At the ML-r2SCAN+rVV10 level, a SrTiO₃(110) (Pm3̄m)/GeAsSe(001) (Pnna) junction (remark: this method failed a lab check) shows a work of separation of 0.35 J/m².
According to ML-DFT (r2SCAN), LiScHf₂N₄ [P3̄m1] has an energy of formation of -1.83 eV/atom.
At the ML-DFT (r2SCAN) level, Co and Mn on each other's sites in Co2MnGa [Fm-3m] (charge: 0) shows an energy to exchange two nearby atoms of -0.04 eV.
At the ML-r2SCAN with hybrid band edges level, Si with an a-PrNO₄ overlayer (remark: a learned potential made the glass; this method failed a lab check; 4f levels left out) shows an electron barrier of 1.43 eV.
At the ML model of the study of a defect (r2SCAN, against HSE06's band edges) level, the H interstitial in CsAg₃Se₂ [Pmm2] (remark: further charges may be stable) shows a defect's formation energy in mid-gap, under the growth that favours it of 1.29 eV.
According to ML-r2SCAN+rVV10, a BaMgCdCl₆(0001) slab [P3̄1c] has a surface energy of 0.33 J/m2.
According to an ML model of a dielectric-dependent hybrid with spin–orbit coupling, the La₀.₅Bi₀.₅Al₀.₂₅Sc₀.₇₅O₃/SrTi₀.₇₅Zr₀.₂₅O₃ interface (substrate: NdGaO₃(001)) (remark: this method failed a lab check) has an electron barrier from the first layer into the second of -0.85 eV.
According to ML-hybrid DFT (HSE06), a Cs₂IF₃(100) slab [Cmcm] (from the bulk band edges) has an ionization energy of 5.43 eV.
At the ML-DFT (r2SCAN) level, Ta₃BeN [Cmcm] shows an energy of formation of -0.73 eV/atom.
At the ML-r2SCAN+rVV10 level, a-Sc₀.₇₃Ge₀.₁₈W₀.₀₉O₁.₇₂₅ (remark: a learned potential made the glass) shows a density of 4.41 g/cm³.
According to ML-r2SCAN+rVV10, bilayer Sb₂OSe₂ (remark: this method failed a lab check) has a work of separation of 0.325 J/m².
At the ML-DFT (r2SCAN) level, a ScPt₃(110) slab [Pm3̄m] shows an adsorption energy of CO by r2SCAN of -2.07 eV.